# Surrogate-model predictions for known or invented materials (not first-principles results)

Zn0.92Hf0.08O1.08 glass by ML-r2SCAN+rVV10 (remark: a learned potential made the glass) => density 6.02 g/cm³
amorphous Co74B21Sn5 by ML-r2SCAN (remark: a learned potential made the glass) => density 8.41 g/cm³
Hf0.41Sn0.33In0.26O1.87 glass by ML-r2SCAN+rVV10 (remark: a learned potential made the glass) => density 7.83 g/cm³
amorphous Si79B16Nb5 oxynitride with 95% N by ML-r2SCAN+rVV10 (remark: a learned potential made the glass) => density 3.12 g/cm³
non-crystalline Hf0.53Nb0.34B0.13 by ML-r2SCAN (remark: a learned potential made the glass) => density 11.50 g/cm³
amorphous Hf82Al10Mg8 oxynitride with 73% N by ML-r2SCAN+rVV10 (remark: a learned potential made the glass) => density 9.32 g/cm³
amorphous Al73Ti27 oxynitride with 39% N by ML-r2SCAN+rVV10 (remark: a learned potential made the glass) => density 3.43 g/cm³
amorphous Y48Zr34Ti18 oxide by ML-r2SCAN+rVV10 (remark: a learned potential made the glass) => density 5.11 g/cm³